# Neural-network predictions for possibly hypothetical materials (not simulated directly)

When Ca2SrSe3 (space group P-3m1) is calculated with ML-r2SCAN+rVV10 shifted to the HSE06 gap, the Abbe number Vd is 15.4.
We ran ML-r2SCAN+rVV10 shifted to the HSE06 gap on SnGa2I8 (space group Pmc2_1) and found that its Abbe number Vd is 10.6.
We ran ML-r2SCAN+U shifted to the HSE06 gap on ZnFeVO9As2 (space group Pnma) and found that its Abbe number Vd is 22.3.
When BSe2F3 (space group C2/c) is calculated with ML-r2SCAN+rVV10 shifted to the HSE06 gap, the Abbe number Vd is 5.87.
When C15H14N2ICr2 (space group C2/c) is calculated with ML-r2SCAN+rVV10 shifted to the HSE06 gap, the Abbe number Vd is 13.3.
When Tl3AsF6 (space group R3) is calculated with ML-r2SCAN shifted to the HSE06 gap, the Abbe number Vd is 17.9.
We ran ML-r2SCAN shifted to the HSE06 gap on ZnCs2BaBr6 (space group P2_1/c) and found that its Abbe number Vd is 34.0.
When CaSbO2Br (space group P2_1/m) is calculated with ML-r2SCAN+rVV10 shifted to the HSE06 gap, the Abbe number Vd is 25.0.
We ran ML-r2SCAN shifted to the HSE06 gap+SOC on Cu2IClF2 (space group P4mm) and found that its Abbe number Vd is 6.3.
We ran ML-r2SCAN shifted to the HSE06 gap on NaIrS2O8 (space group C2/m) and found that its Abbe number Vd is 41.5.
When K2USnO6 (space group P42/m) is calculated with ML-r2SCAN shifted to the HSE06 gap, the Abbe number Vd is 28.2.
When ScAgO2 (space group Pnma) is calculated with ML-r2SCAN shifted to the HSE06 gap, the Abbe number Vd is 18.7.